antimony-tellurium-sulfur glass (34 at.% Sb, 48 at.% Te and 18 at.% S) / ML-r²SCAN+rVV10 (remark: a learned potential made the glass) / density 5.43 g/cm³
copper-tungsten-phosphorus-tellurium glass (39 at.% Cu, 26 at.% W, 19 at.% P and 16 at.% Te) / ML-r2SCAN (remark: a learned potential made the glass) / density 9.86 g/cm³
niobium-oxygen glass (65 at.% Nb and 35 at.% O) / ML-r2SCAN (remark: a learned potential made the glass) / density 7.45 g/cm³
Zn-In-Mg-Ga-O glass (cation ratio Zn:In:Mg:Ga = 36:29:24:11) / ML-r²SCAN+rVV10 (remark: a learned potential made the glass) / density 5.46 g/cm³